Output of a DFT surrogate for materials that may not exist (not calculations):

[ML-DFT (r2SCAN)] Zr₂OsSn (space group No. 123): lowest principal unscreened plasma frequency = 3.45 eV
[ML-DFT (r2SCAN)] Nb6WIr (space group Amm2): lowest principal unscreened plasma frequency = 5.41 eV
[ML-DFT (r2SCAN)] Fe₄CuZn (space group No. 123): lowest principal unscreened plasma frequency = 5.39 eV
[ML-DFT (r2SCAN)] CaIr₂Hg₁₀ (space group No. 63): lowest principal unscreened plasma frequency = 3.05 eV
[ML-DFT (r2SCAN)] Ca₂PtSb₃Al₄ (space group No. 115): lowest principal unscreened plasma frequency = 1.08 eV
[ML-r2SCAN+rVV10] SrIrP (space group P-6m2): lowest principal unscreened plasma frequency = 2.21 eV
[ML-DFT (r2SCAN)] Nb₂NiMg₂ (space group No. 12): lowest principal unscreened plasma frequency = 2.87 eV
[ML-DFT (r2SCAN)] ZrRu₂Ga₂ (space group No. 139): lowest principal unscreened plasma frequency = 2.65 eV
[ML-r2SCAN+rVV10] InAsTe₃ (space group No. 189): lowest principal unscreened plasma frequency = 1.10 eV
[ML-DFT (r2SCAN)] LuAgGe (space group No. 63): lowest principal unscreened plasma frequency = 1.92 eV
[ML-DFT (r2SCAN)] Ta₃ScB₇ (space group No. 63): lowest principal unscreened plasma frequency = 3.57 eV
[ML-DFT (r2SCAN)] Sc₄SbAs₂ (space group No. 63): lowest principal unscreened plasma frequency = 1.58 eV
[ML-DFT (r2SCAN)] MgSiNi₂ (space group No. 123): lowest principal unscreened plasma frequency = 5.80 eV
[ML-DFT (r2SCAN)] Hf₂FePt (space group No. 123): lowest principal unscreened plasma frequency = 4.04 eV
[ML-DFT (r2SCAN)] Rh₅PdTa₄ (space group No. 123): lowest principal unscreened plasma frequency = 2.99 eV
[ML-DFT (r2SCAN)] TaWRu (space group P3m1): lowest principal unscreened plasma frequency = 4.41 eV
[ML-DFT (r2SCAN)] Ge₄As₆PtPb₉ (space group No. 75): lowest principal unscreened plasma frequency = 2.17 eV
[ML-DFT (r2SCAN)] TaPdIn (space group No. 189): lowest principal unscreened plasma frequency = 2.07 eV
[ML-DFT (r2SCAN)] Mg2Au4PdSn (space group R-3m): lowest principal unscreened plasma frequency = 5.87 eV
[ML-DFT (r2SCAN)] Ta₃PtFe₂ (space group No. 142): lowest principal unscreened plasma frequency = 2.15 eV
[ML-DFT (r2SCAN)] Nb₆PdZn (space group No. 139): lowest principal unscreened plasma frequency = 3.66 eV
[ML-DFT (r2SCAN)] Fe₂NiAl (space group No. 99): lowest principal unscreened plasma frequency = 4.45 eV
[ML-DFT (r2SCAN)] La₄Ni₂Pd (space group No. 12): lowest principal unscreened plasma frequency = 2.52 eV
[ML-DFT (r2SCAN)] Sc₂Ga₆IrPd (space group No. 107): lowest principal unscreened plasma frequency = 3.65 eV
[ML-DFT (r2SCAN)] Zr₆Fe₃RuRh₂ (space group No. 123): lowest principal unscreened plasma frequency = 3.57 eV
[ML-DFT (r2SCAN)] MnCr₂N₃ (space group No. 19): lowest principal unscreened plasma frequency = 0.89 eV
[ML-DFT (r2SCAN)] NbCrGaC (space group No. 187): lowest principal unscreened plasma frequency = 1.24 eV
[ML-DFT (r2SCAN)] Mg₆Ni₅Ag (space group No. 65): lowest principal unscreened plasma frequency = 5.35 eV
[ML-DFT (r2SCAN)] ordered Hg₀.₂₅Cd₀.₇₅ (space group No. 63): lowest principal unscreened plasma frequency = 6.88 eV
[ML-DFT (r2SCAN)] Y₂Pd₂In (space group No. 15): lowest principal unscreened plasma frequency = 2.52 eV
[ML-DFT (r2SCAN)] PdCu₇Bi₂P₂ (space group No. 139): lowest principal unscreened plasma frequency = 2.63 eV
[ML-DFT (r2SCAN)] Rb₁₂Hf₃Ti₆Nb₃P₁₆N₈ (space group No. 166): lowest principal unscreened plasma frequency = 0.12 eV